Surrogate-model predictions

## Cd(0001) on Ta-ended TaN(10−12) (tungsten carbide structure)
surrogate r2SCAN+rVV10 results
remark: this method has passed no lab check, and failed one on pairs that react
work of separation: 2.72 J/m²

## Dy(10-10) grown on CaAg(111)
surrogate r2SCAN+rVV10 results
work of separation: 1.54 J/m²

## ZnSiN2(100) grown on YVO4(110)
surrogate r2SCAN+rVV10 results
work of separation: 1.33 J/m²

## Ag(100) grown on monoclinic ZrO2(111)
surrogate r2SCAN+rVV10 results
remark: this method failed a lab check: work of separation
work of separation: 0.71 J/m²

## Pd7Se4(100) grown on Re(10-11)
surrogate r2SCAN+rVV10 results
work of separation: 4.01 J/m²

## NdB6(111) grown on Ni3Se2(11-20)
surrogate r2SCAN+rVV10 results
work of separation: 2.43 J/m²

## MgF2(100) grown on Rb2PtCl6(100)
surrogate r2SCAN+rVV10 results
work of separation: 0.17 J/m²

## Pb(111) on PdCoO2(01−12) (delafossite structure)
surrogate r2SCAN+rVV10 results
remark: this method has passed no lab check, and failed one on pairs that react
work of separation: 1.24 J/m²